Surrogate-model predictions

wurtzite GaN, Ag_Ga-Sn_Ga pair | surrogate HSE06 | fixed-charge binding energy (q = 0) 0.54 eV
monoclinic HfO2 (space group P21/c), La_Hf substitutional defect as a nearest neighbour of interstitial Fe | ML-HSE06 | E_B (neutral) 3.42 eV
2H-MoS2, B on Mo's site next to W on Mo's site | ML-HSE06 | fixed-charge binding energy (q = -1) -0.1 eV
c-Si, Cl at an interstitial site adjacent to a single K interstitial | ML-predicted HSE06 | complex binding energy for total charge 0 0.57 eV
zinc-blende AlAs (space group F-43m), Si-on-Al substitution immediately neighbouring substitutional Ta on the Al site | surrogate HSE06 | binding energy (positive if they attract) (Si_Al(+1) + Ta_Al(+2) → Si_Al–Ta_Al(+3)) -0.66 eV
Hf0.5Zr0.5O2 in hafnia's polar orthorhombic form, with Hf and Zr in alternate (001) planes, Al_Zr-B_Zr complex | ML-predicted HSE06 | energy lowering upon pairing, Al_Zr(0) + B_Zr(0) → Al_Zr–B_Zr(0) 1.24 eV
α-quartz SiO2, Ba on Si's site next to Ge on Si's site | ML-HSE06 | binding energy (positive if they attract) (Ba_Si(+1) + Ge_Si(0) → Ba_Si–Ge_Si(+1)) 0.49 eV
cubic Sc2O3, P occupying one Sc site immediately neighbouring substitutional Lu on the Sc site | ML-predicted HSE06 | pair binding energy (Lu_Sc(0) + P_Sc(-2) → Lu_Sc–P_Sc(-2)) 0.24 eV
hexagonal BN, F_N substitutional defect in the first coordination shell of the Li_B substitutional defect | ML-HSE06 | binding energy (positive if they attract) (F_N(+2) + Li_B(-1) → F_N–Li_B(+1)) 5.04 eV
wurtzite AlN, Mn substituting for Al immediately neighbouring the Sc_Al substitutional defect | ML-predicted HSE06 | defect-pair binding energy for Mn_Al(0) + Sc_Al(0) → Mn_Al–Sc_Al(0) 0.12 eV
3C-SiC, Cr_i defect and P at a site normally held by Si side by side | ML-predicted HSE06 | binding energy (positive if they attract) (Fermi level at the conduction band's bottom) 0.33 eV
rutile GeO2 (space group P42/mnm), complex of Sc on the Ge site and Ti substituting for Ge | estimated HSE06 | Fermi-level-dependent binding energy at the conduction band's bottom 0.12 eV
α-Al2O3, Cu interstitial paired with a H atom at an interstitial site | ML-HSE06 | binding energy in the neutral charge state 4.07 eV
bixbyite In2O3, nearest-neighbor pair of an extra, interstitial carbon atom and substitutional lithium on the indium sublattice | estimated HSE06 | binding energy associated with Li_In(-2) + C_i(+4) → Li_In–C_i(+2) 5.18 eV
monoclinic Ga2O3, one Lu atom in place of a host Ga atom and an empty O lattice site on neighbouring sites | estimated HSE06 | energy lowering upon pairing, Lu_Ga(0) + v_O(+2) → Lu_Ga–v_O(+2) 0.12 eV
rutile TiO2, complex of Mg at a site normally held by Ti and the Ca-on-Ti substitution at nearest-neighbour separation | ML-HSE06 | Fermi-level-dependent binding energy at the host's own trapped hole's level 0.61 eV
monoclinic ZrO2, complex of a Nb_Zr substitution and an extra, interstitial C atom | estimated HSE06 | binding energy (positive if they attract) (Nb_Zr(0) + C_i(-2) → Nb_Zr–C_i(-2)) 0.66 eV
zinc-blende ZnSe, As at a site normally held by Zn adjacent to I occupying one Se site | estimated HSE06 | binding energy, neutral complex from neutral partners 1.55 eV